Estimated by a model fitted to DFT

With ML-predicted r²SCAN+rVV10, we obtain for Nb$_{2}$Se(001) on top of YSi(111) a work of separation of 1.39 J/m^2. Calculations on Sc$_{3}$InN(100) on top of CaCl$_{2}$(100) with ML-predicted r²SCAN+rVV10 (remark: this method failed a lab check: work of separation) yield a work of separation of 0.49 J/m^2. With ML-predicted r²SCAN+rVV10, we obtain for RhTe(10-10) on top of KMgF$_{3}$(100) (remark: this method failed a lab check: work of separation) a work of separation of 0.22 J/m^2. With ML-predicted r²SCAN+rVV10, we obtain for Pm-3m ScRh3(110) on Fd-3m La2Zr2O7(110) (remark: this method failed a lab check: work of separation) a work of separation of 1.43 J/m^2. With ML-predicted r²SCAN+rVV10, we obtain for V$_{3}$Sb(100) on top of Mo$_{5}$Si$_{3}$(100) a work of separation of 4.43 J/m^2. With ML-predicted r²SCAN+rVV10, we obtain for SrMoO$_{4}$(101) on top of Ca$_{4}$As$_{2}$O(101) a work of separation of 0.8 J/m^2. Calculations on the Co(0001)–YB$_{2}$(10−11) (aluminium diboride type) interface with ML-predicted r²SCAN+rVV10 (remark: this method has passed no lab check, and failed one on pairs that react) yield a work of separation of 3.29 J/m^2. With ML-predicted r²SCAN+rVV10, we obtain for Nb$_{5}$Si$_{3}$(100) on top of TaN(10-10) (P-62m) a work of separation of 4.17 J/m^2. With ML-predicted r²SCAN+rVV10, we obtain for the Zn(0001)–NbB(010) (CrB type) interface (remark: this method has passed no lab check, and failed one on pairs that react) a work of separation of 3.2 J/m^2. With ML-predicted r²SCAN+rVV10, we obtain for cubic CdS(111)A on top of PbTe(111) a work of separation of 0.51 J/m^2. With ML-predicted r²SCAN+rVV10, we obtain for Nb$_{5}$Se$_{4}$(100) on top of Nb$_{5}$N$_{6}$(10-10) a work of separation of 1.37 J/m^2. Calculations on Fm-3m Au(110) on I-42d CuAlTe2(110) with ML-predicted r²SCAN+rVV10 (remark: this method failed a lab check: work of separation) yield a work of separation of 1.25 J/m^2. With ML-predicted r²SCAN+rVV10, we obtain for SiS$_{2}$(100) on top of GaGeTe(0001) a work of separation of 0.15 J/m^2. Calculations on NbP(101) on top of rhombohedral InSe(0001) with ML-predicted r²SCAN+rVV10 (remark: this method failed a lab check: work of separation) yield a work of separation of 0.65 J/m^2. With ML-predicted r²SCAN+rVV10, we obtain for CoGa(110) on top of Mo$_{2}$C(010) a work of separation of 3.82 J/m^2. Calculations on NdSe(100) on top of RbDyS$_{2}$(0001) with ML-predicted r²SCAN+rVV10 (remark: this method failed a lab check: work of separation) yield a work of separation of 0.22 J/m^2.